Approximate values from a learned model:

| Formula | Symmetry | System | Method | Remark | Result |
|---|---|---|---|---|---|
| Al(001) deposited on LaScO3(100) (orthorhombic perovskite structure) | - | - | ML-r²SCAN+rVV10 with HSE06 band edges | - | Schottky barrier to the conduction band 1.67 eV |
| (0 0 1)-oriented MgSiAsP surface | I2_12_12_1 | - | ML-RPBE | - | RPBE adsorption energy of CO -0.37 eV |
| SrHfxTi1−xO3 (x = 0.25)/YScO3 heterostructure, strained to Ba0.5Sr0.5Hf0.75Ti0.25O3 (001) | - | - | an ML model of a dielectric-dependent hybrid + spin-orbit coupling | this method failed a lab check | electron barrier from SrHf0.25Ti0.75O3 into YScO3 2.70 eV |
| Cs3Mo2O7Br | P6_3/mmc | - | ML-r²SCAN | - | hole mass 17.5 m₀ |
| Pt2AuZn4 | R-3m | - | ML-r²SCAN | - | shear modulus G 28.1 GPa |
| SrHfO3/KNbO3 on CaHf0.5Sn0.5O3(001) | - | - | an ML model of a dielectric-dependent hybrid + spin-orbit coupling | this method failed a lab check | hole barrier from SrHfO3 into KNbO3 -0.43 eV |
| Nd(HF)(BF4)2F | P2_1/m | - | ML-r²SCAN | - | hole mass 11.3 m₀ |
| Na2CaNbO5 | P3 | - | ML-r²SCAN | - | formation energy -2.50 eV/atom |
| BiSe2 | P6_3/mmc | - | ML-r²SCAN+D4 | - | estimated electronic band gap 0.00 eV |
| (3 3 1)-oriented Co2VCu surface | Fm-3m | - | ML-RPBE | - | E_ad of S using RPBE -2.50 eV |
| Ca3Mg2Al6S14 | P4_12_12 | - | ML-r²SCAN+rVV10 | - | average electron effective mass 0.60 m₀ |
| V12Cu14P2Pd5Pt3 | C2/m | (201) surface | ML-RPBE | - | E_ad of O using RPBE -1.26 eV |